Machine-learning estimates (not simulated directly).

compound	space group	system	theory	remark	result
trigonal Sn9As6OS2	P31m	neutral V_O, under oxygen-rich conditions	ML-r2SCAN	-	defect formation energy 2.54 eV
Gd7O3N4	R3m	-	ML-r2SCAN	-	shear modulus 92 GPa
orthorhombic magnesium thioaluminate	Pnma	-	ML-r2SCAN	-	electronic permittivity 4.93
a-Mg24.2Si13.4Sr5.6O56.7	-	-	ML-r2SCAN	a learned potential made the glass	formation energy -2.99 eV/atom
a-WSbTeS (atomic ratio W:Sb:Te:S = 11:13:52:24)	-	-	ML-r2SCAN with HSE06's shift	a learned potential made the glass; this method failed a lab check	estimated Tauc gap 0.79 eV
orthorhombic yttrium zirconium titanium oxide Y6ZrTi2O15	Pnma	-	ML-r2SCAN	-	mean lattice thermal conductivity with one isotope of each element at 300 K by the Boltzmann equation in r2SCAN 4.5 W/(m K)
Pm-3n V3Sn(111) on a Fm-3m Tl2PtCl6(111) substrate	-	-	ML-r2SCAN+rVV10	this method failed a lab check	work of separation 2.40 J/m²
rhombohedral Y5Rh6Li intermetallic	R3m	-	ML-r2SCAN	-	shear modulus 36.2 GPa
trigonal caesium bismuth bromide	P-3m1	-	ML-r2SCAN and r2SCAN+rVV10	-	static permittivity 9.3
triclinic C16H28N6O16U2	P-1	-	ML-r2SCAN, quasi-harmonic to first order	-	mean linear thermal expansion at 300 K by r2SCAN 20.0 10⁻⁶/K
I4/mmm NbPd3(112) on a Fm-3m Rb2PtCl6(100) substrate, fit 4	-	-	ML-r2SCAN+rVV10	this method failed a lab check	work of separation 0.48 J/m²
a-Si–Sc–O–N (23.3 at.% Si, 16.2 at.% Sc, 40 at.% O and 20.6 at.% N)	-	-	an ML model of a learned potential	-	density 3.12 g/cm³
NbSe2/1L phosphorene junction	-	-	ML-r2SCAN+rVV10	-	unrelaxed work of separation 0.31 J/m²
a-Si–La–O–N (29.4 at.% Si, 8.3 at.% La, 44.2 at.% O and 18.1 at.% N)	-	-	ML-r2SCAN with HSE06's shift	a learned potential made the glass; this method failed a lab check	estimated Tauc gap 5.13 eV
monoclinic La4Te3S4	C2/m	-	ML-r2SCAN+rVV10	-	mean electron mass 0.64 m_e
monoclinic Au5SnCu4Nb2Ca3	C2/m	-	ML-r2SCAN	-	plasma frequency 2.74 eV